formula & symmetry & theory & low-frequency dielectric constant \\
\hline
BeCd₃Pt₈S₁₂ & I4̄m2, no. 119 & ML-r2SCANh & 11 \\
Ni₂(OH)₃Br & C2/m, no. 12 & ML-r2SCAN+U and HSE06 & 6.2 \\
RbScCr₂O₈ & I4̄m2, no. 119 & ML-r²SCAN & 13 \\
Be2Ni3Ir2F16 & Pca21 & ML-r2SCAN+U and HSE06 & 4.8 \\
BaMo6O10 & Pnma & ML-r2SCAN+U and HSE06 & 19 \\
SrCa₂S₃ & P3̄m1, no. 164 & ML-r2SCAN and r2SCAN+rVV10 & 11 \\
Er₆Mn₅O₁₈ & P2₁/c, no. 14 & ML-r2SCAN+U and HSE06 & 19 \\
Mg₂NbN₃ & Cmc2₁, no. 36 & ML-r²SCAN & 10 \\
La₂TaReS₆ & P3̄1m, no. 162 & ML-r2SCAN and r2SCAN+rVV10 & 20 \\
ordered Al₂Si₀.₇₅Ge₀.₂₅O₅ & P4̄3m, no. 215 & ML-r2SCANh & 7 \\
LiAg₅Cl₆ & C2/m, no. 12 & ML-r2SCAN and HSE06 & 12 \\
Mg₄VO₅ & I4/m, no. 87 & ML-r2SCAN+U and HSE06 & 9 \\